# Approximate values from a learned model for real and hypothetical materials (not simulated directly)

ML-DFT-r2SCAN gives GeGa2S4 (100) [#62] a directionally averaged tensile surface stress of 0.0 N/m.
ML-DFT-r2SCAN predicts that YRu2Sn2 (101) [#139] has a directionally averaged tensile surface stress of 0.7 N/m.
ML-DFT-r2SCAN gives PuGe (110) [#62] a directionally averaged tensile surface stress of 0.7 N/m.
ML-DFT-r2SCAN predicts that YFeAsS (102) [#129] has a directionally averaged tensile surface stress of 1.2 N/m.
ML-DFT-r2SCAN predicts that SrAgSn6 (001) [#19] has a directionally averaged tensile surface stress of 0.5 N/m.
ML-DFT-r2SCAN gives Nd2B3C2 (131) [#65] a directionally averaged tensile surface stress of 1.1 N/m.
ML-DFT-r2SCAN predicts that Ba5Ge2N6 (11-1) [#15] has a directionally averaged tensile surface stress of 0.8 N/m.
ML-r2SCAN+rVV10 gives BP (11-20) [#186] a directionally averaged tensile surface stress of -0.6 N/m.
ML-DFT-r2SCAN gives Zr5ZnPd3 (0001) [#193] a directionally averaged tensile surface stress of 1.5 N/m.
ML-DFT-r2SCAN gives the (0001) surface of Ni3Be [P6322] a directionally averaged tensile surface stress of 2.1 N/m.
ML-DFT-r2SCAN predicts that the (110) surface of SrZr3O [Cmcm] has a directionally averaged tensile surface stress of 1.0 N/m.
ML-DFT-r2SCAN gives ScCo2Al (100) [#225] a directionally averaged tensile surface stress of 1.8 N/m.
ML-r2SCAN+U predicts that the (100) surface of Ge2SiO4 [Pnma] has a directionally averaged tensile surface stress of -0.3 N/m.
ML-DFT-r2SCAN predicts that Zr6ZnSb2 (20-21) [#189] has a directionally averaged tensile surface stress of 1.1 N/m.
ML-DFT-r2SCAN predicts that GaRu3O8 (10-2) [#2] has a directionally averaged tensile surface stress of 1.1 N/m.
ML-DFT-r2SCAN gives the (110) surface of Ba2PdO3 [Immm] a directionally averaged tensile surface stress of 0.6 N/m.